Surrogate-model predictions for known or invented materials (not calculations).

With ML-DFT-r2SCAN, we obtain for Lu(SeO₃)I in Pnma an effective hole mass of 2.0 m₀.
Calculations on SrLi₂PuHCl₇ in P3̄m1 with an ML model of a calculation of effective masses (r²SCAN on HSE06's structure, without spin-orbit coupling) yield a mean hole effective mass mh* of 9 m₀.
With ML-r²SCAN+rVV10, we obtain for CuSc₃O₆ in Imma an effective hole mass of 2.2 m₀.
Calculations on SrGaAlSe₄ in P4/nbm with ML-DFT-r2SCAN yield an effective hole mass of 0.9 m₀.
Calculations on Rb₁₂Ba₃Na₃Li₉O₂₀ in C2/m with ML-DFT-r2SCAN yield an effective hole mass of 8 m₀.
With ML-r²SCAN+rVV10, we obtain for K₂CdTe₂ in Ibam an effective hole mass of 1.7 m₀.
With ML-DFT-r2SCAN, we obtain for MgIrF₆ in R3̄ an effective hole mass of 15 m₀.
Calculations on Ta₂Al₂Si₁₀Sn₂Ru₃ in R3 with ML-DFT-r2SCAN yield an effective hole mass of 0.6 m₀.
With ML-r²SCAN+rVV10, we obtain for Cs₄NdNp₃S₈ in R3̄m an effective hole mass of 1.1 m₀.
Calculations on SrBi₆Sb₄O₂₀ in P1̄ with ML-DFT-r2SCAN yield an effective hole mass of 7 m₀.
Calculations on MgHgPtO₄ in Imma with ML-DFT-r2SCAN yield an effective hole mass of 1.9 m₀.
With ML-r²SCAN+rVV10, we obtain for Ga2HCsN8 in Pc an effective hole mass of 7 m₀.